Machine-learning estimates, not calculations

HfZrO4 (Pc), nearest-neighbor pair of an O atom at an interstitial site and a Zr vacancy, an ordered alloy
functional: surrogate HSE06
charge-conserving binding energy for v_Zr(0) + O_i(0) → v_Zr–O_i(0): 2.2 eV

alpha-quartz SiO2, C_Si-Cr_i complex
functional: ML-estimated HSE06
remark: shallow levels aren't counted
charge transition level (-1/-2) below the conduction band minimum: 0.49 eV

LaAlO3 (R-3c), Si migration by the interstitial mechanism, rhombohedral, charge +2
functional: ML-r2SCAN
migration barrier: 1.62 eV

ZrSiO4 (I41/amd), Sn migration by the interstitial mechanism, zircon-type, charge 0
functional: ML-estimated HSE06
rate-limiting migration barrier: 0.39 eV